Estimated by a model fitted to DFT

Crystal	Method	Remark	Result
SrTl(100)/SiC(100) (F-43m)	estimated r2SCAN+rVV10	this method failed a lab check: work of separation	ideal work of separation (W_sep) 3.3 J/m^2
VH2(110)/WC(10-10)	estimated r2SCAN+rVV10	-	ideal work of separation (W_sep) 4.3 J/m^2
ZnSnAs2(100)/ZnIn2Se4(100)	estimated r2SCAN+rVV10	-	ideal work of separation (W_sep) 1.3 J/m^2
ZrB2(11-20)/TiSi2(010) (Cmcm)	estimated r2SCAN+rVV10	-	ideal work of separation (W_sep) 3.8 J/m^2
tetragonal MoO2(001)/TiSi(110)	estimated r2SCAN+rVV10	-	ideal work of separation (W_sep) 2.3 J/m^2
TiAl(101) on MoSi2(110) (molybdenum disilicide structure)	estimated r2SCAN+rVV10	this method has passed no lab check, and failed one on pairs that react	separation work 3.5 J/m^2
P6/mmm AlB2(10-12) on P-3m1 ZrS2(0001)	estimated r2SCAN+rVV10	this method failed a lab check: work of separation	ideal work of separation (W_sep) 0.6 J/m^2
P63/mmc Zr(10-11) on P212121 KAs(010)	estimated r2SCAN+rVV10	this method failed a lab check: work of separation	ideal work of separation (W_sep) 1.5 J/m^2
P42/nmc ZrO2(001) on P21 HfZrO4(001) [ferroelectric hafnia (100)]	estimated r2SCAN+rVV10	-	ideal work of separation (W_sep) 3.4 J/m^2
P21/m ZrSe3(001) on P21/c LaTaO4(100)	estimated r2SCAN+rVV10	-	ideal work of separation (W_sep) 0.5 J/m^2
CoGe2(201)/LaPt2(110)	estimated r2SCAN+rVV10	-	ideal work of separation (W_sep) 2.7 J/m^2
Fm-3m Co(100) on Cmc21 Rb2S3(010)	estimated r2SCAN+rVV10	this method failed a lab check: work of separation	ideal work of separation (W_sep) 2.5 J/m^2
Ba3P4(110)/ZnAl2Te4(100)	estimated r2SCAN+rVV10	-	ideal work of separation (W_sep) 0.6 J/m^2
LuIr2(111)/Al4CO4(110)	estimated r2SCAN+rVV10	this method failed a lab check: work of separation	ideal work of separation (W_sep) 2.1 J/m^2
HfC(110) (rock salt type)/Cu3Au(111) interface	estimated r2SCAN+rVV10	this method has passed no lab check, and failed one on pairs that react	separation work 3.6 J/m^2
Pt2Si(101)/Th(100)	estimated r2SCAN+rVV10	-	ideal work of separation (W_sep) 3.7 J/m^2
P-6m2 WN(10-12) on Pm-3m TbMg(100)	estimated r2SCAN+rVV10	-	ideal work of separation (W_sep) 3.5 J/m^2
Zr2Ni(101)/CuAu(101)	estimated r2SCAN+rVV10	-	ideal work of separation (W_sep) 3.5 J/m^2
OsB2(110) (ruthenium diboride type)/Au(001) interface	estimated r2SCAN+rVV10	this method has passed no lab check, and failed one on pairs that react	separation work 2.8 J/m^2
I41md TaP(103) on Fm-3m Pt(100)	estimated r2SCAN+rVV10	-	ideal work of separation (W_sep) 4.2 J/m^2
R-3m PdCoO2(01-12) on P63mc CdS(10-10)	estimated r2SCAN+rVV10	this method failed a lab check: work of separation	ideal work of separation (W_sep) 0.8 J/m^2
I4/mmm ZrH2(112) on P4/mmm MnAl(001)	estimated r2SCAN+rVV10	-	ideal work of separation (W_sep) 2.7 J/m^2
CaWO4(001)/ZnAs(100)	estimated r2SCAN+rVV10	-	ideal work of separation (W_sep) 0.5 J/m^2
P213 RhSi(110) on Fm-3m K2Se(110)	estimated r2SCAN+rVV10	this method failed a lab check: work of separation	ideal work of separation (W_sep) 0.9 J/m^2
Pt3Si(10-1)/SnO(001)	estimated r2SCAN+rVV10	this method failed a lab check: work of separation	ideal work of separation (W_sep) 1.3 J/m^2
InN(10-10)/FeAs2(001)	estimated r2SCAN+rVV10	-	ideal work of separation (W_sep) 1.9 J/m^2
AlF3(10-11)/Na3P(10-10)	estimated r2SCAN+rVV10	-	ideal work of separation (W_sep) 1.1 J/m^2
P6/mmm NbAu2(11-20) on Fd-3m YNi2(100)	estimated r2SCAN+rVV10	-	ideal work of separation (W_sep) 3.6 J/m^2
P63/mmc Ti3Al(10-10) on C2/m Nb6C5(11-1)	estimated r2SCAN+rVV10	-	ideal work of separation (W_sep) 4.3 J/m^2
I41/amd Zr9S2(001) on Im-3m Mo(100)	estimated r2SCAN+rVV10	-	ideal work of separation (W_sep) 5 J/m^2
I4/mmm ZrH2(101) on I-42m Cu2CdGeTe4(001)	estimated r2SCAN+rVV10	this method failed a lab check: work of separation	ideal work of separation (W_sep) 1.2 J/m^2
Bi2Ir2O7(100)/Ca2Ta2O7(100)	estimated r2SCAN+rVV10	this method failed a lab check: work of separation	ideal work of separation (W_sep) 1.7 J/m^2